Learned estimates of DFT results for possibly hypothetical materials:

When BaSr<sub>3</sub>CdO<sub>5</sub> [Cc] is calculated with ML-r2SCAN + SOC, the conduction spin splitting coefficient α is 0.0660 eV Å.

When a film of KPrO<sub>2</sub>(0001) (R-3m) on GaAs(110) (F-43m) is calculated with ML-r2SCAN+rVV10, the shortest distance across is 3.43 Å.